# A fitted model's guesses for materials that may not exist (not first-principles results)

With ML-r2SCAN meta-GGA, we obtain for Lu5V2Cr3O15 (space group Pnma) an optical dielectric constant of 5.41. Calculations on Gd4Sc2Ge6O21 (space group Cm) with ML-r2SCAN meta-GGA yield a r2SCAN high-frequency relative permittivity of 3.67. With ML-HSE06, on the structure from r2SCAN+U, we obtain for Ag2W4O11 (space group P21) an electronic contribution to the relative permittivity at the HSE06 level of 7.47. With ML-r2SCAN+U and HSE06, we obtain for AgSbS2 (space group P3121) an optical dielectric constant of 8.9. Calculations on TaAgBi4P2O15 (space group P1) with ML-r2SCAN meta-GGA yield an optical dielectric constant of 5.66. With ML-r2SCAN meta-GGA, we obtain for Sc8Be6Si7S24O8 (space group I-43d) a r2SCAN high-frequency relative permittivity of 5.73. Calculations on K6Ag3AsP2 (space group Immm) with ML-r2SCAN and r2SCAN+rVV10 yield an optical dielectric constant of 6.05. With ML-r2SCAN meta-GGA, we obtain for Li2MnSc2O5 (space group C2/m) an optical dielectric constant of 4.21. Calculations on La(SO4)Cl (space group P21/c) with ML-r2SCAN and HSE06 yield an optical dielectric constant of 3.04. With ML-r2SCAN and r2SCAN+rVV10, we obtain for Cs2TeBr6 (space group Fm-3m) an optical dielectric constant of 4.01. With ML-HSE06 hybrid DFT, we obtain for Mn9ZnCu2O18 (space group P21/m) an optical dielectric constant of 5.69. With ML-HSE06 hybrid DFT, we obtain for Si2NiGe2Pt2O11 (space group P42/mbc) an optical dielectric constant of 4.03.